Machine-learning estimates, not calculations

Au (111) [Fm-3m]/Ag2SO4 (001) [Fddd] junction / ML-r²SCAN+rVV10 (remark: this method failed a lab check: work of separation) / work of separation: 1 J/m²